Properties predicted by machine learning for known or invented materials:

formula & symmetry & method & result \\
\hline
Fe$_{4}$O$_{12}$Pd$_{2}$Pt$_{3}$ & No. 2 & ML-HSE06 & ε$_{∞}$ 7.85 \\
Tl3CeF7 & P-1 & ML-r2SCAN and HSE06 & ε$_{∞}$ 3.20 \\
Ca2ZnWN4 & Pmn21 & ML-HSE06 & ε$_{∞}$ 4.95 \\
MnN$_{2}$O$_{5}$Si$_{3}$Sn$_{2}$ & No. 186 & ML-HSE06 & ε$_{∞}$ 4.16 \\
FeLa$_{3}$Se$_{6}$ & No. 216 & ML-r2SCAN & r2SCAN high-frequency relative permittivity 7.45 \\
CaNi2(PO4)2 & R-3 & ML-PBEsol+U & ε$_{∞}$ 3.48 \\
AgCsSe & No. 63 & ML-HSE06 & ε$_{∞}$ 4.09 \\
Li$_{6}$MgNa$_{6}$O$_{7}$ & No. 148 & ML-r2SCAN & r2SCAN high-frequency relative permittivity 2.75 \\
RbAlSi3O8 & P-1 & ML-HSE06 & ε$_{∞}$ 2.26 \\
AgK$_{2}$S$_{4}$Ta & No. 70 & ML-HSE06 & ε$_{∞}$ 3.87 \\
AgBa$_{2}$Sb & No. 225 & ML-r2SCAN and r2SCAN+rVV10 & ε$_{∞}$ 23.0 \\
NaPtS$_{4}$Sc & No. 74 & ML-HSE06 & ε$_{∞}$ 6.48 \\
Li$_{2}$N$_{16}$Ni$_{3}$W$_{4}$Zr$_{4}$ & No. 82 & ML-r2SCAN & ε$_{∞}$ 9.5 \\
Cl$_{24}$K$_{4}$MnNa$_{6}$W$_{3}$ & No. 14 & ML-HSE06 & ε$_{∞}$ 2.89 \\
ordered Na$_{2.5}$Li$_{0.5}$AlBr$_{6}$ & No. 146 & ML-r2SCAN & ε$_{∞}$ 2.86 \\
Al$_{2}$Be$_{3}$F$_{12}$ & No. 167 & ML-r2SCAN & ε$_{∞}$ 1.86 \\
Lu4Hf3ZrCl4O12 & P1 & ML-r2SCAN & r2SCAN high-frequency relative permittivity 3.85 \\
Ba2TiO4 & P21/c & ML-r2SCAN & ε$_{∞}$ 3.65 \\
ordered Cs$_{2}$Na$_{0.5}$Li$_{0.5}$NiF$_{6}$ & No. 12 & ML-HSE06 & ε$_{∞}$ 2.33 \\
BF$_{10}$N$_{3}$Na$_{4}$ & No. 199 & ML-HSE06 & ε$_{∞}$ 1.86 \\
KSScTe & No. 160 & ML-r2SCAN & r2SCAN high-frequency relative permittivity 6.51 \\
As$_{3}$ErInO$_{12}$Rb$_{3}$ & No. 2 & ML-HSE06 & ε$_{∞}$ 2.79 \\
Rb2HgO2 & I4/mmm & ML-r2SCAN & ε$_{∞}$ 2.96 \\
C11H18N2Sn & P-1 & ML-r2SCANh & ε$_{∞}$ 2.81 \\